{"compound": "orthorhombic Sr(BH4)2(0 1 1) surface", "space_group": "Fddd", "method": "ML-DFT-r2SCAN", "tensile surface stress averaged over directions [N/m]": 0.25}
{"compound": "tetragonal Cu2GaRu3(1 0 0) surface", "space_group": "P-4m2", "method": "ML-DFT-r2SCAN", "tensile surface stress averaged over directions [N/m]": 2.33}
{"compound": "monoclinic Th3As5S(1 0 0) surface", "space_group": "P2_1/c", "method": "ML-r²SCAN+rVV10", "tensile surface stress averaged over directions [N/m]": 0.94}
{"compound": "tetragonal Na2Ca(O2)2(0 0 1) surface", "space_group": "P4/nmm", "method": "ML-r²SCAN+rVV10", "tensile surface stress averaged over directions [N/m]": 0.90}
{"compound": "orthorhombic NiGe(0 0 1) surface", "space_group": "Cmcm", "method": "ML-DFT-r2SCAN", "tensile surface stress averaged over directions [N/m]": 1.47}
{"compound": "tetragonal LiMgN(0 0 1) surface", "space_group": "P4/nmm", "method": "ML-DFT-r2SCAN", "tensile surface stress averaged over directions [N/m]": 2.50}
{"compound": "orthorhombic Sc3AsTe2(0 0 1) surface", "space_group": "Immm", "method": "ML-DFT-r2SCAN", "tensile surface stress averaged over directions [N/m]": 1.23}
{"compound": "monoclinic Ca2MnTa2O8(1 1 0) surface", "space_group": "C2/c", "method": "ML-r²SCAN+U", "tensile surface stress averaged over directions [N/m]": 0.57}